ML estimates for real and hypothetical materials (not calculations).

SiSrOxNy glass (Si:Sr = 83:17, O:N = 65:35) by ML-hybrid DFT (HSE06) (remark: a learned potential made the glass) -> predicted band gap (tail states included) 4.33 eV
orthorhombic Hf6Zn5Al in Immm by ML-DFT (r2SCAN) -> predicted VBM–CBM gap 0.00 eV
monoclinic Cs3RbH16C4N12 in P21 by ML-r²SCAN+rVV10 (remark: without LO-TO splitting) -> maximum zone-center phonon frequency (no LO-TO splitting) 3701 cm⁻¹
monoclinic PHCN in P21/c, absolute temperature 300 K by ML-r²SCAN+U -> κ_lat without phonon-isotope scattering 11.4 W/m·K
triclinic Ca2Zn5AgBTe5S6 in P-1 by ML-r²SCAN+rVV10 -> shear modulus μ 15.8 GPa
rhombohedral ScIrH6 (10-14) in R-3m by ML-RPBE -> Ead of Cl using RPBE -0.18 eV
Nb(110)/Mg-terminated cubic perovskite-type KMgF3(001) interface by ML-r²SCAN+rVV10 (remark: this method failed a lab check) -> reversible work per unit area to separate the interface into two free surfaces 0.61 J/m^2
triclinic NaAg4F7 in P1 by ML-r²SCAN and HSE06 -> optical permittivity ε_opt 3.84
interface of In0.125Al0.6875Ga0.1875P with In0.125Al0.875P, coherently strained to (001)-oriented Al0.625Ga0.375As by ML-HSE06 with spin–orbit coupling (remark: this method failed a lab check) -> valence band lineup (In0.125Al0.6875Ga0.1875P measured from In0.125Al0.875P) 0.10 eV
triclinic S13H9Br2N5 in P-1 by ML-hybrid DFT (HSE06) -> predicted VBM–CBM gap 3.19 eV
RuCr3 on amorphous Al2O3 by ML-DFT (r2SCAN) (remark: a learned potential made the glass) -> unrelaxed work of separation 2.28 J/m^2
tetragonal HfNbN2 in P42/mmc by ML-DFT (r2SCAN) -> shear modulus μ 153 GPa